Calculated results with some random noise added

Crystal & Space group & Case & Theory & Result \\
\hline
wurtzite gallium(III) nitride & - & pair made of Ca replacing Ga and Cd replacing Ga (Ca_Ga–Cd_Ga) & approximate HSE06 hybrid DFT & pairing energy (positive means attraction) for (Ca_Ga–Cd_Ga)⁰ from Ca_Ga⁰ + Cd_Ga⁰ -0.04 eV \\
monoclinic HZO & Pc, no. 7 & pair made of Al replacing Hf and Ta replacing Hf (Al_Hf–Ta_Hf), an ordered alloy & approximate HSE06 hybrid DFT & pairing energy (positive means attraction) for (Al_Hf–Ta_Hf)⁻ from Al_Hf⁻ + Ta_Hf⁰ -0.2 eV \\